1. MgTiSiHgO6 [Pmc21]: ML-r²SCAN energy-harvesting figure of merit FOM_max 7.6 GPa
2. La<sub>2</sub>MgZr<sub>3</sub>O<sub>10</sub> [I-4m2]: ML-r²SCAN energy-harvesting figure of merit FOM_max 0.0 GPa
3. NaSrY<sub>2</sub>GaO<sub>6</sub> [P4<sub>1</sub>2<sub>1</sub>2]: ML-r²SCAN energy-harvesting figure of merit FOM_max 0.1 GPa
4. CuCr2O7 [P21]: ML-r²SCAN energy-harvesting figure of merit FOM_max 0.9 GPa
5. CaZn<sub>2</sub>CrN<sub>4</sub> [Pmn2<sub>1</sub>]: ML-r²SCAN energy-harvesting figure of merit FOM_max 7.9 GPa
6. ordered Mg<sub>0.8</sub>Cd<sub>0.2</sub>Te [P3m1]: ML-r²SCAN energy-harvesting figure of merit FOM_max 0.8 GPa
7. RuSeS [P2<sub>1</sub>3]: ML-r²SCAN energy-harvesting figure of merit FOM_max 0.0 GPa
8. Mg<sub>3</sub>CoIr<sub>3</sub>Rh<sub>2</sub>S<sub>12</sub> [Imm2]: ML-r²SCAN energy-harvesting figure of merit FOM_max 0.6 GPa
9. MnCr2SO6 [R3]: ML-r²SCAN+U and HSE06 energy-harvesting figure of merit FOM_max 3.3 GPa
10. ZnGaAlS<sub>4</sub> [I-4]: ML-r²SCAN+rVV10 and r²SCAN energy-harvesting figure of merit FOM_max 0.4 GPa
11. ordered Hf<sub>0.875</sub>Zr<sub>0.125</sub>S<sub>2</sub> [P1]: ML-r²SCAN energy-harvesting figure of merit FOM_max 0.2 GPa
12. ordered Ca<sub>2</sub>Zn<sub>0.75</sub>Cd<sub>0.25</sub>SbAs [Cmc2<sub>1</sub>]: ML-r²SCAN+rVV10 and r²SCAN energy-harvesting figure of merit FOM_max 0.7 GPa
13. KGeOPa [Pca2<sub>1</sub>]: ML-r²SCAN energy-harvesting figure of merit FOM_max 0.7 GPa
14. CuHgAlS3 [Cm]: ML-r²SCAN energy-harvesting figure of merit FOM_max 2.2 GPa
15. MnFeSnF<sub>6</sub> [C2]: ML-r²SCAN+U and HSE06 energy-harvesting figure of merit FOM_max 3.1 GPa
16. Ag2BeSiS4 [I-4]: ML-r²SCAN+rVV10 and r²SCAN energy-harvesting figure of merit FOM_max 2.2 GPa
17. SrLi<sub>2</sub>SiS<sub>4</sub> [I222]: ML-r²SCAN energy-harvesting figure of merit FOM_max 0.8 GPa
18. Li2Ga2GeS6 [Fdd2]: ML-r²SCAN energy-harvesting figure of merit FOM_max 1.3 GPa
19. SrMoS7 [P1]: ML-r²SCAN+U and HSE06 energy-harvesting figure of merit FOM_max 2.0 GPa
20. SrAg<sub>2</sub>SiS<sub>4</sub> [I222]: ML-r²SCAN energy-harvesting figure of merit FOM_max 0.2 GPa
21. Fr<sub>3</sub>Y<sub>3</sub>(BTe<sub>3</sub>)<sub>4</sub> [P6<sub>3</sub>mc]: ML-r²SCAN energy-harvesting figure of merit FOM_max 0.1 GPa
22. Li10Bi14O25Cl2 [F23]: ML-r²SCAN energy-harvesting figure of merit FOM_max 1.0 GPa
23. HgCd4Te5 [R3m]: ML-r²SCAN+rVV10 and r²SCAN energy-harvesting figure of merit FOM_max 0.2 GPa